Surrogate-model predictions for materials that may not exist (not first-principles results):

BaPdP$_{2}$Se$_{8}$ (#147) by ML-DFT (r2SCAN) -> m$_{h}$* 0.93 m0
Pa$_{3}$Co$_{3}$Sb$_{4}$ (#220) by ML-r²SCAN+rVV10 -> orientation-averaged linear expansion coefficient α(300 K) 9.8 ppm/°C
Ba$_{3}$Ge$_{2}$S$_{22}$ (#56), (010)-oriented surface by ML-r²SCAN+rVV10 -> ionization potential (IP) 5.62 eV
junction between β-Ga$_{2}$O$_{3}$ and β-Al$_{1.5}$Ga$_{0.5}$O$_{3}$, pseudomorphic on β-Ga$_{2}$O$_{3}$(010) by an ML model of a dielectric-dependent hybrid + spin-orbit coupling (remark: this method failed a lab check) -> VBO (β-Ga$_{2}$O$_{3}$ relative to β-Al$_{1.5}$Ga$_{0.5}$O$_{3}$) 0.13 eV
a-Sb-Se-S-Te (24 at.% Se, 13 at.% S and 10 at.% Te, balance Sb) by ML-r²SCAN+rVV10 (remark: a learned potential made the glass) -> energy of formation -0.07 eV/atom
amorphous indium tin aluminum zinc oxide (In$_{0.4}$Sn$_{0.25}$Al$_{0.19}$Zn$_{0.16}$O$_{1.545}$) by ML-r²SCAN+rVV10 (remark: a learned potential made the glass) -> Young modulus 117 GPa
junction between Si$_{0.03125}$Ge$_{0.96875}$ and Ge, pseudomorphic on Ge(110) by ML-HSE06 + spin-orbit coupling (remark: this method failed a lab check) -> CBO (Ge relative to Si$_{0.03125}$Ge$_{0.96875}$) 0.01 eV
Cs$_{2}$B$_{2}$SeTe$_{3}$ (#5), Cs vacancy diffusion, ion charge: 1, path: the easiest by ML-r²SCAN on a learned potential's paths -> migration energy barrier 0.33 eV